{"formula": "monoclinic CuZnScTe3", "sg": "C2/m, #12", "xc": "ML-r²SCAN", "formation energy [eV per atom]": -0.75}
{"formula": "trigonal CsHgScF6", "sg": "P312, #149", "case": "(10-12) surface plane", "xc": "ML-r²SCAN", "ionisation energy [eV]": 7.70}